However they are worded, all statements below give machine-learned estimates of the named method's results, not calculations or measurements. Some random noise has been added.

For reference, the ML-estimated r2SCAN dopant segregation energy (positive if the dopant prefers the semiconductor interior to every interface site) for one Li atom in an interstitial position at the YRh2 (relaxed from COD 1537870)/SiGe(001) interface (remark: an idealized interface) is -0.4 eV.
Density functional theory with ML-estimated r2SCAN puts the bulk-to-interface transfer energy (dopant energy at the best interface site minus that in the semiconductor) for O at an interstitial site at the buried interface of Zr2Si-covered SiGe(001) (remark: an idealized interface) at -2.1 eV.
Turning to one Li atom in an interstitial position at the Ge(001) face beneath a layer of ZrSi2 (remark: an idealized interface), the ML-estimated r2SCAN interface segregation energy (lowest-energy interface site minus semiconductor bulk site) amounts to -0.6 eV.
The ML-estimated r2SCAN data give the segregation energy (best interface site versus semiconductor bulk, negative values favour pile-up) for an interface between LuSi and SiGe(001) containing a single C atom replacing Si (remark: an idealized interface) as about -0.09 eV.
For the W interstitial in the interfacial region of PtZn (relaxed from COD 1522602)/SiGe(110) (remark: an idealized interface), the interfacial segregation energy at the ML-estimated r2SCAN level of theory is about -1.77 eV.
For a system consisting of the V (bcc)/Ge(001) heterointerface hosting the As-on-Ge substitution (remark: an idealized interface), the ML-estimated r2SCAN interface segregation energy is -1.52 eV.
Within ML-estimated r2SCAN, the segregation energy (minimum dopant energy over interface sites minus its energy within the semiconductor) for interstitial Li at the interface between Ga and SiGe(001) (remark: an idealized interface) comes to about -0.8 eV.
The ML-estimated r2SCAN prediction for the interface segregation energy of interstitial Ti located at the Si(111)/Y boundary (remark: an idealized interface) is -0.85 eV.
With exchange and correlation described by ML-estimated r2SCAN, the interfacial segregation energy for substitutional Sb at the interface of Nb3Rh on SiGe(110) (remark: an idealized interface) is -1.7 eV.
